Estimated by a model fitted to DFT

{"compound": "Im-3m Na(100) on P-6m2 NbN(10-10)", "method": "ML-predicted r2SCAN+rVV10", "work of separation [J/m²]": 1.25}